{"compound": "Y6TiZn6CoPt2", "space_group": "P-1", "method": "ML-r2SCAN", "CIELAB lightness L*": 78.9}
{"compound": "Ag4TeBr10", "space_group": "I4/m", "method": "ML-r2SCAN", "Young's modulus (Y) [GPa]": 19.8}
{"compound": "Rb6OSe2", "space_group": "P-3m1", "method": "ML-r²SCAN+rVV10", "hole eff. mass (ab plane) [mₑ]": 10.7}
{"compound": "PdGa4Si", "space_group": "R-3m", "method": "ML-r2SCAN", "absorption cross section per unit volume of a small sphere in water from 400 to 700 nm [μm²/μm³]": 9.8}